Machine-learning estimates, not calculations

When an extra, interstitial Be atom next to a F_i interstitial in diamond is calculated with ML-estimated HSE06 (remark: shallow levels aren't counted), the ε(0/-1) referenced to the valence band edge is 4.61 eV.
When Li at a B site beside an Ag atom occupying a B site in c-BN is calculated with ML-estimated HSE06, the binding energy at E_F = the valence band's top is 1.66 eV.